Task: estimate the ML-r²SCAN result for Ti3MnMoWC6 [P4/mmm].
Answer: predicted energy band gap 0.0 eV

Q: What does ML-r²SCAN give for PbHf2SnO8 [No. 2]?
A: The ΔHf is -2.6 eV per atom.

Task: estimate the ML-r²SCAN result for dilute-limit La incorporation in A15 tungsten.
Answer: heat of solution with respect to the pure elemental solute 5.2 eV

Q: What does ML-r²SCAN give for the (010) surface of Cr3SnC [Cmcm]?
A: The work function is 4.6 eV.

Task: estimate the ML-r2SCAN+rVV10 result for the (Pt_As + As_Pt) defect complex in As2PtSe7 [No. 12] (charge: 0).
Answer: energy cost of swapping two nearby atoms 1.2 eV

Task: estimate the ML-r²SCAN result for the (111) surface of VAs (vanadium arsenide) [No. 63].
Answer: work function 4.6 eV

Q: What does ML-r²SCAN give for Zr2AlSi [No. 38]?
A: The predicted energy band gap is 0.0 eV.

Q: What does ML-r²SCAN give for PdPO4·H2O [No. 15]?
A: The predicted energy band gap is 0.9 eV.